Predictions of a model fitted to DFT for materials that may not exist.

## OsB₂ (110) (ruthenium diboride structure)–Ta (110) interface
ML-r2SCAN+rVV10 results
remark: this method failed a lab check
work of separation: 5.23 J/m²

## KCl (001) (rock salt structure)–K (110) interface
ML-r2SCAN+rVV10 results
remark: this method failed a lab check
work of separation: 0.19 J/m²

## VSi-terminated V₃Si (001) (A15 structure)–Fe (110) interface
ML-r2SCAN+rVV10 results
remark: this method failed a lab check
work of separation: 4.51 J/m²

## Ti-terminated Ti₂AlN (0001) (211 MAX structure)–Au (001) interface
ML-r2SCAN+rVV10 results
remark: this method failed a lab check
work of separation: 4.58 J/m²

## TiC (110) (rock salt structure)–Pb (111) interface
ML-r2SCAN+rVV10 results
remark: this method failed a lab check
work of separation: 2.14 J/m²

## Mo₂N (101) (anti-anatase structure)–Rh (111) interface
ML-r2SCAN+rVV10 results
remark: this method failed a lab check
work of separation: 4.04 J/m²

## HfN (110) (rock salt structure)–NiAl (110) interface
ML-r2SCAN+rVV10 results
remark: this method failed a lab check
work of separation: 3.10 J/m²

## CaCO₃ (10−14) (calcite structure)–Cu (111) interface
ML-r2SCAN+rVV10 results
remark: this method failed a lab check
work of separation: 0.59 J/m²

## Au(111) on Ta2O5(100) (B-type pentoxide structure)
ML-r2SCAN+rVV10 results
remark: this method failed a lab check
work of separation: 0.58 J/m²

## Cu₂O (111) (cuprite structure)–Bi (0001) interface
ML-r2SCAN+rVV10 results
remark: this method failed a lab check
work of separation: 0.76 J/m²

## Ti-terminated Ti₂SnC (0001) (211 MAX structure)–Al (111) interface
ML-r2SCAN+rVV10 results
remark: this method failed a lab check
work of separation: 3.79 J/m²

## Nb(110) on LaOBr(001) (matlockite structure)
ML-r2SCAN+rVV10 results
remark: this method failed a lab check
work of separation: 0.57 J/m²

## BaO-terminated BaTiO₃ (001) (cubic perovskite structure)–Cu (001) interface
ML-r2SCAN+rVV10 results
remark: this method failed a lab check
work of separation: 0.60 J/m²

## MoO₂ (010) (tugarinovite structure)–Pb (111) interface
ML-r2SCAN+rVV10 results
remark: this method failed a lab check
work of separation: 0.54 J/m²

## RuAl(110) on TaN(10−11) (ε-TaN structure)
ML-r2SCAN+rVV10 results
remark: this method failed a lab check
work of separation: 3.52 J/m²

## Sc₂O₃ (110) (bixbyite structure)–Al₃Sc (111) interface
ML-r2SCAN+rVV10 results
remark: this method failed a lab check
work of separation: 1.14 J/m²

## NbN (110) (rock salt structure)–Pd (111) interface
ML-r2SCAN+rVV10 results
remark: this method failed a lab check
work of separation: 3.70 J/m²

## KBr (110) (rock salt structure)–Na (110) interface
ML-r2SCAN+rVV10 results
remark: this method failed a lab check
work of separation: 0.23 J/m²

## Cd(0001) on BeO(11−20) (wurtzite structure)
ML-r2SCAN+rVV10 results
remark: this method failed a lab check
work of separation: 0.39 J/m²

## Si-terminated La₂SiO₅ (010) (X1 oxyorthosilicate structure)–V (110) interface
ML-r2SCAN+rVV10 results
remark: this method failed a lab check
work of separation: 1.68 J/m²

## NbC (001) (rock salt structure)–Ta (110) interface
ML-r2SCAN+rVV10 results
remark: this method failed a lab check
work of separation: 3.88 J/m²

## LiF (001) (rock salt structure)–TiAl (101) interface
ML-r2SCAN+rVV10 results
remark: this method failed a lab check
work of separation: 0.32 J/m²

## SiO₂ (0001) (quartz structure)–Sr (111) interface
ML-r2SCAN+rVV10 results
remark: this method failed a lab check
work of separation: 0.22 J/m²

## CaF₂ (110) (fluorite structure)–Rh (001) interface
ML-r2SCAN+rVV10 results
remark: this method failed a lab check
work of separation: 0.69 J/m²